Surrogate-model predictions

formula  functional  remark  W_sep [J/m^2]
Zn(0001) on KCl(110) (rock salt structure)  estimated r²SCAN+rVV10  this method failed a lab check: a work of adhesion's change between two substrates  0.37
Fm-3m DyH2 (111) on a R-3m Ba3As2O8 (0001) substrate  estimated r²SCAN+rVV10  this method failed a lab check: work of separation  0.41
Pm-3m TmIn3(110) on P-6m2 ZrTe(10-11)  estimated r²SCAN+rVV10  -  1.86
P-31c Ti3O(0001) on Fm-3m Al(111)  estimated r²SCAN+rVV10  -  3.64
V (110)/ZnTiO3 (0001) interface  estimated r²SCAN+rVV10  this method failed a lab check: a work of adhesion's change between two substrates  2.13
I41/amd WB(001) on P21/c Co2Al9(001)  estimated r²SCAN+rVV10  -  4.13
I-42d CuInTe2 (110) on a F-43m BeS (110) substrate  estimated r²SCAN+rVV10  -  0.22
R-3m MoB2 (01-12) on a P6_3/mmc Mg (0001) substrate  estimated r²SCAN+rVV10  -  2.64
R-3m RbHoSe2 (11-20) on a P4/nmm SrHCl (001) substrate  estimated r²SCAN+rVV10  -  0.37
Pm-3m BaMoO3(110) on P4/mmm BaNb7O9(001)  estimated r²SCAN+rVV10  -  1.17
P6/mmm SrAg5 (0001) on a P-3m1 Ho2O2Se (0001) substrate  estimated r²SCAN+rVV10  this method failed a lab check: work of separation  0.95
Pnma Sb2S3 (100) on a Pnma CaZrO3 (100) substrate  estimated r²SCAN+rVV10  -  0.74